{"compound": "Ti3Rh5 on InGaAs2(001)", "method": "ML-r²SCAN with HSE06 band edges", "remark": "this method failed a lab check", "Schottky barrier to the conduction band [eV]": -0.04}
{"compound": "NbRh3 contact to Si (111), with segregated As", "method": "ML-r²SCAN with HSE06 band edges", "remark": "this method failed a lab check", "Schottky barrier to the conduction band [eV]": 0.58}
{"compound": "Pd5B2 on H-terminated diamond(111)", "method": "ML-r²SCAN with HSE06 band edges", "remark": "this method failed a lab check", "Schottky barrier to the conduction band [eV]": 4.68}
{"compound": "LaRu2 contact to ZnO (0001)", "method": "ML-r²SCAN with HSE06 band edges", "remark": "this method failed a lab check", "Schottky barrier to the conduction band [eV]": -0.35}
{"compound": "CaSi2 contact to O-terminated diamond (111)", "method": "ML-r²SCAN with HSE06 band edges", "remark": "this method failed a lab check", "Schottky barrier to the conduction band [eV]": 3.34}
{"compound": "RhPb on InGaAs2(110)", "method": "ML-r²SCAN with HSE06 band edges", "remark": "this method failed a lab check", "Schottky barrier to the conduction band [eV]": 0.03}
{"compound": "CrB2 contact to Si (001)", "method": "ML-r²SCAN with HSE06 band edges", "remark": "this method failed a lab check", "Schottky barrier to the conduction band [eV]": 0.55}
{"compound": "MgRh contact to GaAs (001)", "method": "ML-r²SCAN with HSE06 band edges", "remark": "this method failed a lab check", "Schottky barrier to the conduction band [eV]": 0.65}